Estimates, from a fitted model

ML-estimated Debye temperature θ_D [K]
zinc sulfide Zn13S, 310
MnCo2Si9, 640
europium cobalt germanide Eu3Co4Ge4, 260
Cr-Co compound CrCo3, 560
Ga2CoSn3P5, 340
As2KPt2, 170
silver silicide Ag15Si4, 230
HoP2Pd, 320
Be3Ga2Si6O18, 730
Eu-Bi-Rh compound Eu(BiRh)2, 150
copper cobalt selenide CuCo2Se2, 250
La-Zr-Rh compound LaZrRh, 180
thulium nickel germanide Tm2NiGe6, 330
ScCrP3, 520
TaTiZr, 180
P63/mmc F1.6H0.4, 180